Estimates from a network trained on simulations for materials that may not exist (not simulated directly).

When Ga2MgMoO6 [P1] is calculated with ML-HSE06, the ε_∞ is 4.39.
We ran ML-r2SCAN+rVV10 on NH4In4IBr4 [P21/m] and found that its effective hole mass is 1.11 m_0.
When V_{Al} migration in ZrAl2 [P6/mmm, hexagonal] (path: the easiest) is calculated with ML-r2SCAN on a learned potential's paths, the activation barrier for hopping is 0.58 eV.
We ran ML-r2SCAN on Ba2Sr6Pd [Fm-3m, cubic] and found that its estimated band gap is 0.00 eV.
When Si as a dilute alloying solute in Ga [P63/mmc, hexagonal] is calculated with ML-r2SCAN, the E_sol relative to the pure solute element is 0.74 eV.
We ran ML-r2SCAN on Gd2Cr3O12 [C2/c, monoclinic] and found that its conduction-band effective mass is 3.8 m_0.
We ran ML-r2SCAN+rVV10 with HSE06 band edges on bismuth selenide monolayer/niobium(110) (remark: this method failed a lab check) and found that its barrier height Φ_Bn is -0.42 eV.
We ran ML-r2SCAN on a-Ga2As3S5 (remark: a learned potential made the glass) and found that its static relative permittivity is 11.6.
We ran ML-r2SCAN on the (0001) face of Ca2Nb2V2B9 [P6/mmm, hexagonal] and found that its work function is 3.26 eV.
We ran ML-r2SCAN, quasi-harmonic to first order on IrAgPb2 [Fm-3m] and found that its direction-averaged linear expansion coefficient α_L(300 K) computed with the r2SCAN functional is 19.8 ppm/K.
We ran ML-r2SCAN on MgNd2HfN4 [Fmm2] and found that its static relative permittivity is 35.8.
We ran ML-r2SCAN+rVV10 on a-Si–Li–O (28.4 at.% Si, 10 at.% Li and 61.7 at.% O) (remark: a learned potential made the glass) and found that its E_form is -2.89 eV/atom.
When a-SbSeS (atomic ratio Sb:Se:S = 29:54:17) is calculated with ML-r2SCAN with HSE06's shift (remark: a learned potential made the glass; this method failed a lab check), the estimated Tauc-plot optical bandgap is 1.36 eV.
We ran ML-HSE06 on Ca3ZrSi2O9 [Fdd2, orthorhombic] and found that its estimated band gap is 6.38 eV.
We ran ML-r2SCAN+U on Cs3Ni(CO3)(AsO4) [Pmmn, orthorhombic] and found that its effective hole mass is 13.9 m_0.
When BaCa3Ti4O12 [Amm2] is calculated with ML-HSE06, the estimated band gap is 3.68 eV.
We ran ML-r2SCAN on Ag2FeSn8 [C2/m, monoclinic] and found that its ΔH_f is 0.17 eV/atom.
We ran ML-r2SCAN+rVV10 on Ra24H24MnN6O2S2 [P-1] and found that its conduction-band effective mass is 0.93 m_0.
When the interface between platinum(111) and antimony trioxide (100) is calculated with ML-r2SCAN+rVV10 with HSE06 band edges, the barrier height Φ_Bn is 1.67 eV.
When the junction between indium phosphide and Zn0.0625Cd0.9375S0.9375Se0.0625, coherently strained to (110)-oriented In0.3125Ga0.6875As is calculated with ML-HSE06 with spin–orbit coupling (remark: this method failed a lab check), the valence band offset (InP relative to Zn0.0625Cd0.9375S0.9375Se0.0625) is 0.92 eV.
We ran an ML model of a dielectric-dependent hybrid with spin–orbit coupling on the junction between β-Al1.25In0.25Ga0.5O3 and β-Al0.5In0.25Ga1.25O3, coherently strained to (−201)-oriented β-Al1.5Ga0.5O3 (remark: this method failed a lab check) and found that its conduction band offset (β-Al0.5In0.25Ga1.25O3 relative to β-Al1.25In0.25Ga0.5O3) is -0.51 eV.
When the (0001) face of LaNi4Ga6 [P-6m2, hexagonal] is calculated with ML-PBEsol, the work function is 3.92 eV.
We ran ML-r2SCAN+rVV10 on CsSnVS4 [P21/m] and found that its effective hole mass is 1.90 m_0.
When CoSbSe [Pbca] is calculated with ML-G0W0 with spin-orbit coupling, the estimated band gap is 0.73 eV.
We ran ML-r2SCAN with HSE06 band edges on a substitutional B atom (B_{N}) in N [Fd-3m, cubic] (in the growth environment that most promotes this defect) (remark: further charges may be stable) and found that its energy of defect formation with the Fermi level at the gap centre is 4.33 eV.
When Fe substituting for As (Fe_{As}) in As2S3 [P21/c, monoclinic] is calculated with ML-HSE06 (remark: further charges may be stable), the acceptor ionization energy (-1/0) is 1.33 eV.
When Ca2ZnNi9B3 [I4/mmm, tetragonal] is calculated with ML-r2SCAN, the plasma energy is 2.94 eV.
We ran ML-r2SCAN+rVV10 on CrZr4O11 [P21/m, monoclinic] and found that its estimated band gap is 1.67 eV.
We ran ML-r2SCAN with HSE06 band edges on ZrGa2 on ZnSe(001) (remark: this method failed a lab check) and found that its barrier height Φ_Bn is 0.93 eV.
We ran ML-r2SCAN on Ta2Nb5Mo2Rh5 [I4/mmm, tetragonal] and found that its modulus of elasticity in shear is 76 GPa.
When YFe3Co2N3 [P3, trigonal] is calculated with ML-r2SCAN, the ΔH_f is -0.40 eV/atom.
We ran ML-r2SCAN+U on Ni2Mn3V(PO4)6 [P1, triclinic] and found that its effective hole mass is 4.8 m_0.